Li6RaF12 (R-3m) / ML-r2SCAN / elastic stiffness C12 39 GPa